These calculated values have been blurred a little, so none is exact.

Property: energy to transfer the dopant from the In0.5Ga0.5P interior to the interface; system: Ge in place of Ga or In at the interface of In0.5Ga0.5P on GaAs(001) (1.56×10¹⁴ per cm²); approximate DFT-HSE06 value: about -0.1 eV.
Modelling F as an interstitial at the interface of AlAs on GaAs(001) (1.56×10¹⁴ per cm²) with approximate DFT-r2SCAN, one finds that the energy to transfer the dopant from the GaAs interior to the interface is -0.83 eV.
Note that the approximate DFT-r2SCAN energy to transfer the dopant from the Si0.5Ge0.5 interior to the interface for selenium substituted for germanium or silicon at the interface of Si0.5Ge0.5 grown on Si(001) (sheet concentration of 0.84×10¹⁴ atoms/cm²) (remark: the alloy is an ordered stand-in) is about -0.05 eV.
Our approximate DFT-HSE06 estimate of the energy to transfer the dopant from the In0.5Ga0.5As interior to the interface for interfacial Sc occupying Ga or In lattice sites in the In0.5Ga0.5As/InP(001) heterostructure (sheet concentration of 1.43×10¹⁴ atoms/cm²) is about -0.20 eV.
